Estimates, from a fitted model

Each compound, then its ML-estimated energy of formation [eV/atom]
YPa₃SiF₂₂ = -3.9
PuIr = -0.69
Lu₂U₂Fe₁₇Si₉ = -0.44
UPt₅ = -0.51
PuGe = -0.74
Cs2PuF6 = -3.5
UCoS4 = -1.1
U₇Nb₈V₄Si₁₀B₃ = -0.62
NpIn₄O₅ = -2.0
Pu₃Rh₄ [#148] = -0.65
PuTe₂Cl₁₂ = -1.1
SrPuS₃ = -2.1
K₂ThN₂ = -0.9
NpIn₂ = -0.32
UNi₅ = -0.25
NpW2 = 0.07
Pa0.92Nb0.08Cl5 = -1.9
O₃TlU = -2.8
Pu₁₅Si₄ = -0.43
NpFeO4 = -2.6
UCrO₆ = -2.4
UMnO₃ = -3.0
ThS₃ = -1.8
CuPuO₃ = -2.4